# ML estimates for known or invented materials

At the ML-DFT (r2SCAN) level, AgInTeO6 [Cc] shows a B0 of 110 GPa.

According to ML-DFT (r2SCAN), a (010)-oriented antimony oxybromide surface [P21/c] (from the bulk band edges) has an ionisation energy of 6.6 eV.

At the ML-r²SCAN+D4 level, ordered ErBiSe1.5S1.5 [P-1] shows a formation energy from the elements of -1.4 eV/atom.

According to ML-r²SCAN+rVV10 with HSE06 band edges, an arsenic-on-strontium antisite defect (As_Sr) in strontium calcium arsenide Sr2CaAs2 [Ibam] (remark: further charges may be stable) has an E(+/0) - E_VBM of 0.6 eV.

At the ML-r²SCAN+rVV10 level, CdAl4Sb4Se [R3m] shows a lattice contribution to the thermal conductivity at room temperature (directional average, single isotope per element, r2SCAN + BTE) of 12 W/mK.

At the ML-r²SCAN+rVV10 level, the neutral tellurium vacancy (V_Te) in Ag2CaMg2GeTe2 [R-3m] (Te-rich) shows a formation energy E_f of 3.4 eV.

According to ML-DFT (r2SCAN), the zirconium palladium silver antimonide Zr2Pd2AgSb [I-42d] (remark: without LO-TO splitting) has a highest-frequency Γ mode without LO–TO splitting of 201 cm⁻¹.

At the ML-r²SCAN on a learned potential's paths level, sulfur diffusion via vacancies in Ge16S7 [I-43m] (path: the easiest) shows a diffusion barrier of 1.2 eV.

At the ML-DFT (r2SCAN) level, a-As18Se82 (remark: a learned potential made the glass) shows a static dielectric constant ε0 of 9.

At the ML-DFT (r2SCAN) level, amorphous 20.4Bi2O3-20.4Lu2O3-38TiO2-21.1BaO (mol%) (remark: a learned potential made the glass) shows a static dielectric constant ε0 of 19.

At the ML-DFT (r2SCAN) level, Y3Ru2Rh intermetallic [Cmmm] shows an unscreened plasma frequency of 5.8 eV.

At the ML-r²SCAN with HSE06 band edges level, Co on V's site in Zn2V2O7 [C2/c] (remark: further charges may be stable) shows an E(+/0) - E_VBM of 1.1 eV.